## Ta5VSn2 (space group P-4m2)
ML-DFT-r2SCAN results
unscreened plasma frequency: 2.51 eV

## Ca5ZrZn2Ga4Pd4 (space group P-3m1)
ML-DFT-r2SCAN results
unscreened plasma frequency: 3.45 eV

## NiPtGeO6 (space group P-31c)
ML-r²SCAN+U results
unscreened plasma frequency: 1.28 eV

## CaMnAgGe2 (space group I-4m2)
ML-DFT-r2SCAN results
unscreened plasma frequency: 3.38 eV

## Y2ZnIr (space group P4/mmm)
ML-DFT-r2SCAN results
unscreened plasma frequency: 4.69 eV

## SrGe4Au (space group F-43m)
ML-DFT-r2SCAN results
unscreened plasma frequency: 4.68 eV

## Sc2HfPt9 (space group R-3m)
ML-DFT-r2SCAN results
unscreened plasma frequency: 3.53 eV

## ScTi2Se6 (space group C2/m)
ML-r²SCAN+rVV10 results
unscreened plasma frequency: 2.28 eV

## C14 Laves phase EuMg2
ML-DFT-r2SCAN results
unscreened plasma frequency: 2.60 eV

## CaMn2Sn2C (space group P4/mmm)
ML-DFT-r2SCAN results
unscreened plasma frequency: 2.76 eV

## MoNiPt6 (space group C2/m)
ML-DFT-r2SCAN results
unscreened plasma frequency: 3.42 eV

## Sc3NbAl16Zn12 (space group C2/m)
ML-DFT-r2SCAN results
unscreened plasma frequency: 3.40 eV

## Rh3Mg2Sn (space group P-3m1)
ML-DFT-r2SCAN results
unscreened plasma frequency: 4.75 eV

## Mg2PtSb (space group F-43m)
ML-DFT-r2SCAN results
unscreened plasma frequency: 5.37 eV

## Li2YGe2As2Rh5 (space group Cmmm)
ML-DFT-r2SCAN results
unscreened plasma frequency: 3.72 eV

## ScNiZnAl (space group F-43m)
ML-DFT-r2SCAN results
unscreened plasma frequency: 4.32 eV

## Li3K2IrO6 (space group C2/m)
ML-DFT-r2SCAN results
unscreened plasma frequency: 0.97 eV

## Zr7TaTi12C10 (space group R-3m)
ML-DFT-r2SCAN results
unscreened plasma frequency: 2.51 eV

## PtIn2 (space group Cmcm)
ML-DFT-r2SCAN results
unscreened plasma frequency: 5.77 eV

## Ir2TaTe6 (space group C2/m)
ML-r²SCAN+rVV10 results
unscreened plasma frequency: 2.02 eV

## Pd7SnSb2Te2 (space group I4/mmm)
ML-DFT-r2SCAN results
unscreened plasma frequency: 4.39 eV

## RhFe2ZnN (space group P4/mmm)
ML-DFT-r2SCAN results
unscreened plasma frequency: 2.92 eV

## Ca3Mg2Zn (space group P-62m)
ML-DFT-r2SCAN results
unscreened plasma frequency: 4.24 eV

## Ge2Bi5 (space group P1)
ML-r²SCAN+rVV10, from the Fermi surface results
mean plasma energy ħω_p: 2.40 eV

## AgMg3S4 (space group Pm-3m)
ML-DFT-r2SCAN results
unscreened plasma frequency: 3.34 eV

## HfMn7Zn10Ga4 (space group P4/mmm)
ML-DFT-r2SCAN results
unscreened plasma frequency: 3.34 eV

## Mg4PtPd (space group I422)
ML-DFT-r2SCAN results
unscreened plasma frequency: 5.18 eV

## Fe6GaAl (space group P2)
ML-r²SCAN, from the Fermi surface results
mean plasma energy ħω_p: 4.71 eV

## Sc3ThC2Se2 (space group P3m1)
ML-DFT-r2SCAN results
unscreened plasma frequency: 2.48 eV

## Sc5ZrSn3 (space group P63/mcm)
ML-DFT-r2SCAN results
unscreened plasma frequency: 2.27 eV

## Sc4SnSe8 (space group F-43m)
ML-DFT-r2SCAN results
unscreened plasma frequency: 0.69 eV

## AlTi2Se4 (space group P2_1/m)
ML-r²SCAN+rVV10 results
unscreened plasma frequency: 1.06 eV